ML-r²SCAN+rVV10 with HSE06 band edges gives LiI(110) deposited on Ba3SiO5(110) a valence offset (film less substrate) of -0.02 eV. ML-r²SCAN+rVV10 with HSE06 band edges predicts that C2/m Ga2O3(100) on P41212 TeO2(100) has a valence offset (film less substrate) of -1.06 eV. ML-r²SCAN+rVV10 with HSE06 band edges gives KBr(100) deposited on SrHfO3(010) a valence offset (film less substrate) of 0.30 eV. ML-r²SCAN+rVV10 with HSE06 band edges gives C-type Pr2O3(100) deposited on NdS2(100) (remark: 4f levels left out) a valence offset (film less substrate) of -1.58 eV. ML-r²SCAN+rVV10 with HSE06 band edges gives hexagonal GaN(11-20) deposited on hexagonal CdS(0001)A a valence offset (film less substrate) of -0.13 eV. ML-r²SCAN+rVV10 with HSE06 band edges gives I-42m Cu2HgSiTe4(110) on Pnma Ca2Sn(100) a valence offset (film less substrate) of -0.75 eV. ML-r²SCAN+rVV10 with HSE06 band edges predicts that Fd-3m Si(111) on R-3m CdCl2(0001) has a valence offset (film less substrate) of 3.50 eV. ML-r²SCAN+rVV10 with HSE06 band edges predicts that I4/mmm SnF4(001) on P42/ncm AuI(001) has a valence offset (film less substrate) of -5.37 eV.